Estimated by a model fitted to DFT

[ML-estimated r2SCAN] Cu2O in Pn-3m, interstitial Zr diffusion, cuprite, charge +4: rate-limiting migration barrier = 1.05 eV
[ML-HSE06] tetragonal SrTiO3, Hf on Ti's site next to La on Ti's site: pair binding energy at total charge +1 = -0.05 eV
[ML-predicted HSE06] wurtzite BeO in P63mc, first-neighbour pair formed by Sr on the Be sublattice and interstitial Li: binding energy for E_F pinned at the valence band's top = -0.42 eV
[ML-HSE06] α-GaN, nearest-neighbor pair of substitutional Mn on the Ga sublattice and substitutional Hf on the Ga sublattice: binding energy at E_F = the valence band's top = -0.67 eV
[ML-estimated r2SCAN] LiTaO3 in R3c, Cd migration by the interstitial mechanism, rhombohedral, charge 0: long-range migration barrier = 0.9 eV
[surrogate HSE06] rhombohedral LaAlO3, C atom at an interstitial site beside Si replacing an Al atom (remark: shallow levels aren't counted): ε(+2/+1) measured down from the conduction band edge = 2.53 eV
[ML-predicted HSE06] θ-Al2O3, complex of an As atom occupying an O site and a Li atom occupying an Al site: reaction energy gain for As_O(+1) + Li_Al(-2) → As_O–Li_Al(-1) = 1.96 eV
[estimated HSE06] orthorhombic Si2N2O, Li at an interstitial site and the Ti_Si substitutional defect on neighbouring sites: binding energy (positive if they attract) (Ti_Si(-1) + Li_i(+1) → Ti_Si–Li_i(0)) = 1.28 eV
[estimated HSE06] diamond, interstitial K next to an O interstitial: binding energy (positive if they attract) (K_i(+1) + O_i(0) → K_i–O_i(+1)) = 0.98 eV
[ML-predicted HSE06] zinc-blende GaAs in F-43m, single Cu interstitial immediately neighbouring a single Mg atom replacing Ga: binding energy (positive if they attract) (between neutral defects) = 1.85 eV
[estimated HSE06] zircon, ZrSiO4, Be-on-Zr substitution immediately neighbouring the F interstitial: binding energy (positive if they attract) (Fermi level at the valence band's top) = 1.39 eV
[surrogate HSE06] bixbyite Sc2O3, Se on O's site next to Si on Sc's site: binding energy for all-neutral constituents = 1.06 eV